ML-r²SCAN+rVV10 with HSE06 band edges gives a tetragonal Hf3Ge (100)/orthorhombic MoO3 (100) stack (remark: this method failed a lab check) an electron barrier of 0.14 eV.
ML-r2SCAN predicts that hexagonal Ta2PtAg3 in P63/mmc has a plasma frequency of 4.00 eV.
ML-r²SCAN+rVV10 predicts that triclinic AgAlSeS in P1 has a formation energy of -0.80 eV per atom.
ML-HSE06 gives orthorhombic Ba2Sr3W5N10O5 in Pmm2 an electronic permittivity of 6.13.